Estimated by a model fitted to DFT

- polar orthorhombic HfO2, Sr substituting for Hf next to W in place of one Hf atom: surrogate HSE06 (remark: shallow levels aren't counted) transition level above valence band (-3/-5) 5.43 eV